crystal	method	result
Si0.09375Ge0.90625/Si0.84375Ge0.15625 on Si0.90625Ge0.09375(001)	ML-HSE06+SOC	estimated band gap E_g of Si0.84375Ge0.15625 1.03 eV
interface of ZnSe1−xTex (x = 0.8125) with InxGa1−xAs (x = 0.75) grown on InP(001)	ML-HSE06+SOC	estimated band gap E_g of In0.75Ga0.25As 0.452 eV